LaNiRhV (Pmma, No. 51)
functional: ML-r²SCAN
ε″ (interband, 0.75 eV): 50.9

Li$_{2}$La$_{2}$Pr$_{4}$Ga (I4mm, No. 107)
functional: ML-r²SCAN
remark: 4f moments left out
magnetization M: 0.001 μB per atom

Sr$_{5}$As$_{2}$Po$_{2}$ (Cmcm, No. 63)
functional: ML-r²SCAN
ρ$_{calc}$: 5.02 g/cm^3

NaAsTe2 (R-3m)
functional: ML-r2SCAN+rVV10
predicted direct gap E$_{g}$^dir: 1.16 eV

InTiTaO$_{6}$ (P-31c, No. 163)
functional: ML-r2SCAN and HSE06
intensity of the strongest infrared line: 3801 km/mol

Cu5Sn (P-1)
functional: ML-r²SCAN
cohesive energy: 3.73 eV/atom

Y$_{2}$Ir$_{4}$CuGe$_{3}$ (P-4m2, No. 115)
functional: ML-r²SCAN
average sound speed v$_{avg}$: 2.21 km s⁻¹

Pd$_{2}$ZrMg (Fm-3m, No. 225)
functional: ML-r²SCAN
ε″ (interband, 2 eV): 7.1

HgZrN$_{2}$ (P2$_{1}$/c, No. 14)
functional: ML-r2SCAN+rVV10 shifted to the HSE06 gap
photovoltaic efficiency limit of a 0.5 μm film from direct optical transitions: 12.6 %

amorphous nickel-copper-boron alloy (62 at.% Ni, 4 at.% Cu and 34 at.% B)
functional: ML-r²SCAN
remark: a learned potential made the glass
mean bond distance: 2.311 Å

Ru(0001) deposited on Sn-terminated Ti$_{2}$SnC(0001)
functional: ML-r2SCAN+rVV10
remark: this method failed a lab check
wetting angle θ: 86 degrees

SrLaPd$_{2}$ (P2$_{1}$/m, No. 11)
functional: ML-r²SCAN
λ × ρ$_{0}$: 19.3 ×10⁻¹⁶ Ω m²